All values below are estimates from a machine-learned model of what the named method would give, not calculations or measurements. Some random noise has been added.

Next is substitutional P on the Si site in the interfacial region of Ca2N/Si(111) (remark: an idealized interface), where ML-r2SCAN puts the dopant segregation energy (best interface site relative to the semiconductor interior, negative if the interface is preferred) at about -1.6 eV.
For the vanadium-on-Si substitution immediately neighbouring Mn substituting for Si in 4H-SiC (remark: all defects neutral), the binding energy at the ML-HSE06 level of theory is 2.8 eV.
In the ML-HSE06 description of one La atom in place of a host Ge atom paired with the C-on-Ge substitution at nearest-neighbour distance in germanium, the binding energy (cost of moving the two defects far apart, all species neutral) is 1.26 eV.
We consider a pair of adjacent defects in monolayer MoTe2 comprising C substituting for Te and a single Mo vacancy, for which the ML-HSE06 binding energy (cost of moving the two defects far apart, all species neutral) is 0.6 eV.
The ML-r2SCAN prediction for the interfacial work of separation (both surfaces relaxed, impurity retained by the one that binds it more strongly) of Bi(0001) deposited over a sheet density of 6.9e14 C atoms per cm² on LaScO3(010) (orthorhombic perovskite structure) (remark: not checked against measurements) is 0.05 J/m².
Q: What is the ML-r2SCAN+rVV10 relaxed work of separation (impurity left on the energetically preferred surface) for the Ag(001)/rutile-type IrO2(101) interface with P at 2/3 monolayer coverage (remark: this method has passed no lab check, and failed one on pairs that react)? A: 1.32 J/m2.
